Output of a DFT surrogate for real and hypothetical materials

formula, space group, case, theory, remark, result
interface of InAlN (In fraction 0.0625) with In0.0625Al0.6875Ga0.25N grown on GaN(0001), -, -, ML-HSE06 + SOC, -, estimated band gap of In0.0625Al0.6875Ga0.25N 4.29 eV
Ba2Zr6MnCl17, I4/m, absolute temperature 300 K, ML-r²SCAN+rVV10, -, lattice thermal diffusivity 0.45 mm²/s
Nb3W3C, Fd-3m, -, ML-r²SCAN, -, F_vib(200 K) 25.7 meV/atom
Cu2HgGeSeS3, Cm, "Co on Hg's site, in the growth that favours it most", ML-r²SCAN with HSE06 band edges, further charges may be stable, defect formation energy at the valence band maximum (q = -1) 1.57 eV